A fitted model's guesses for real and hypothetical materials

TiAl4Ru5 [No. 123] by ML-r2SCAN => interband ε2 (5 eV) 8.1
Pd2FeS3 [No. 164] by ML-r2SCAN => interband ε2 (5 eV) 5.0
Y16In5Ga8Pt15 [No. 156] by ML-r2SCAN => interband ε2 (5 eV) 8.4
Sc2Ir3In [No. 65] by ML-r2SCAN => interband ε2 (5 eV) 16
La2Au4HfBi [No. 164] by ML-r2SCAN => interband ε2 (5 eV) 8.2
YZn3Cu3 [No. 176] by ML-r2SCAN => interband ε2 (5 eV) 6.5
CaRuHN [P4/nmm] by ML-r2SCAN => interband ε2 (5 eV) 4.2
Ag3Y4In [I4/mmm] by ML-r2SCAN => interband ε2 (5 eV) 5.4
EuCa3Zn4 [P4/mmm] by ML-r2SCAN => interband ε2 (5 eV) 4.1
Sc2RuAu [No. 225] by ML-r2SCAN+rVV10 => interband ε2 (5 eV) 10
TaCaAl [No. 122] by ML-r2SCAN => interband ε2 (5 eV) 5.4
Nd2Pt3Sb5 [No. 72] by ML-r2SCAN => interband ε2 (5 eV) 9